Rough figures, taken from calculations and perturbed at random

Within approximate HSE06, a defect pair of substitutional Na on the Ca site and substitutional La on the Ca site in α-CaF2 is found to have a binding energy (positive means attraction) for La_Ca (q = +1) + Na_Ca (q = 0) → (La_Ca–Na_Ca) (q = +1) of 0.95 eV.